A fitted model's guesses for known or invented materials (not calculations):

## Hf$_5$O(SbO$_4$)$_6$ [R$\bar{3}$, rhombohedral]
ML-r2SCAN results
high-frequency dielectric constant ε$_∞$ (r2SCAN): 4.05

## Li$_7$ZrGaCu$_2$Se$_4$S$_4$ [C2/m, monoclinic]
ML-r2SCAN results
high-frequency dielectric constant ε$_∞$ (r2SCAN): 6.72

## K$_3$InO$_3$ [C2/m, monoclinic]
ML-HSE06 results
optical permittivity ε$_{opt}$: 2.80

## Bi2O2Te [Amm2]
ML-HSE06 results
optical permittivity ε$_{opt}$: 11.4

## InAlGeS [I2$_1$2$_1$2$_1$, orthorhombic]
ML-r2SCAN results
optical permittivity ε$_{opt}$: 10.1

## La(N$_3$)$_2$ [Fddd, orthorhombic]
ML-HSE06, on the structure from r²SCANh results
ε$_∞$ (HSE06): 3.51

## C2H3ON5 [Fmm2]
ML-HSE06 results
optical permittivity ε$_{opt}$: 2.64

## CsGaS$_2$ [P6$_3$/mmc, hexagonal]
ML-r²SCANh results
optical permittivity ε$_{opt}$: 3.91